Compound	Symmetry	Case	Functional	Remark	Result
monoclinic Dy2V2C3	C2/m, no. 12	point defect Va_C[0], under carbon-rich conditions	ML-r2SCAN	-	defect formation enthalpy ΔHf 2.1 eV
Si0.79Mg0.21O0.93N0.57 glass	-	-	ML-r2SCAN	a learned potential made the glass	ΔE_form -2.1 eV/atom
tetragonal ScGa4Cu11Si2	I41/amd, no. 141	(116) face	ML-r2SCAN	-	workfunction 4.5 eV
trigonal Ag2InGaO4	P-3m1, no. 164	point defect H_i	ML-HSE06	further charges may be stable	(+/0) defect level above the top of the valence band 1.7 eV
cubic Mo (molybdenum)	Im-3m, no. 229	dilute limit of Sr doping	ML-r2SCAN	-	enthalpy of dissolution of the solute from its elemental form 4.8 eV
bilayer NbPdSe5	-	-	ML-r2SCAN+rVV10	this method failed a lab check	interfacial work of separation 0.37 J/m2
triclinic PbTiO4	P-1, no. 2	point defect Ti_Pb	ML-r2SCAN with HSE06 band edges	further charges may be stable	(0/-) defect level above the top of the valence band 2.7 eV
monolayer PtSe2 on Sc(0001)	-	-	ML-r2SCAN+rVV10 with HSE06 band edges	this method failed a lab check	φBn 1.4 eV
single-layer α-In2Se3 (tetrahedral In down) on an Y (0001) electrode	-	-	ML-r2SCAN+rVV10 with HSE06 band edges	this method failed a lab check	φBn 0.4 eV
Ni (001)/La-terminated La2SiO5 (010) interface	-	-	ML-r2SCAN+rVV10	this method failed a lab check	ideal work of separation (W_sep) 1.3 J/m2
triclinic Ni11OsP4	P1, no. 1	(-111) face	ML-RPBE	-	DFT (RPBE) adsorption energy for H* -0.6 eV
H-phase Ti2AlN (0001) deposited on rhombohedral Bi4Te3 (10-11)	-	-	ML-r2SCAN+rVV10 with HSE06 band edges	this method failed a lab check	φBn 0.0 eV
Pt (001)/MgCO3 (10−14) interface	-	-	ML-r2SCAN+rVV10	this method failed a lab check	ideal work of separation (W_sep) 0.6 J/m2
Si0.65Hf0.28La0.07O0.66N0.87 glass	-	-	ML-r2SCAN+rVV10	a learned potential made the glass	per-atom formation energy -2.1 eV/atom
monoclinic Sc2Te2Se	C2/m, no. 12	T = 300 K	ML-r2SCAN+rVV10	-	isotopically pure κph 4 W/mK
CdSe/CdSTe (Te fraction 0.8125) heterojunction on CdS(001)	-	-	ML-HSE06 + spin-orbit coupling	this method failed a lab check	Ev(CdSe) - Ev(CdS0.1875Te0.8125) -0.9 eV
cubic La2O3 (lanthanum sesquioxide)	Ia-3, no. 206	point defect Ca_La	ML-r2SCAN with HSE06 band edges	further charges may be stable	(+/0) defect level above the top of the valence band 0.6 eV
monoclinic PdSO3 (palladium(II) sulfite)	C2/m, no. 12	-	ML-r2SCAN+rVV10	-	formation enthalpy -0.9 eV/atom
Ga12Ge44Te34Se10 glass (at.%)	-	-	an ML model of a learned potential	-	mass density (ρ) 5.1 g/cc
hexagonal Hf (hafnium metal)	P63/mmc, no. 194	dilute limit of Mn doping	ML-r2SCAN	-	enthalpy of dissolution of the solute from its elemental form 0.4 eV
Al(NH3)Br3	R3m	(11-20) surface, from the bulk band edges	ML-HSE06	-	E_vac − E_VBM 7.6 eV
TaTcSi	P-62m	-	ML-r2SCAN	-	K0 260 GPa
monolayer antimonene on AuAl2(111)	-	-	ML-r2SCAN+rVV10 with HSE06 band edges	this method failed a lab check	φBn 0.7 eV
rhombohedral LaNi2In	R-3m, no. 166	-	ML-r2SCAN	-	shear modulus μ 30 GPa
trigonal Ta3Se4Ru2	P3m1, no. 156	-	ML-HSE06	-	predicted bandgap 0.0 eV
monoclinic LaZn8In7Sb8Te8	Pm, no. 6	-	ML-r2SCAN+rVV10	-	shear modulus μ 22 GPa
orthorhombic CuZnCoF6	Cmc21, no. 36	-	ML-r2SCAN+U	-	shear modulus μ 33 GPa
cubic Os2NbGa	Fm-3m, no. 225	-	ML-PBEsol	-	bulk resistivity at room temperature 23 μΩ-cm
Ba5Ag5Zn2	C2/m	-	ML-r2SCAN	-	ωp 2.6 eV
orthorhombic ErMoN3	Pna21, no. 33	(110) face	ML-r2SCAN	-	surface energy per unit area 1.3 J/m2
orthorhombic TiSn	Pnma, no. 62	-	ML-r2SCAN	-	predicted bandgap 0.0 eV
Fm-3m SrF2(110) on F-43m ZnTe(110), fit 2	-	-	ML-r2SCAN+rVV10	this method failed a lab check	separation work 0.4 J/m2